Correction: the ML-estimated work function of La0.36Sr0.64B6 [Pm-3m, no. 221] is 2.9 eV.